Machine-learning estimates, not calculations

Compound  Space group  Case  Functional  Result
diamond-cubic Ge  Fd-3m  Zn on Ge's site next to Zn on Ge's site  ML-predicted DFT-HSE06  pair binding energy (Zn_Ge[2-] + Zn_Ge[2-] + h⁺ ⇌ (Zn_Ge–Zn_Ge)[3-], energy released on pairing) -0.75 eV
cubic gallium monoarsenide  -  In_Ga-Re_Ga pair  ML-predicted DFT-HSE06  pair binding energy (EF at midgap, energy released on pairing) 0.08 eV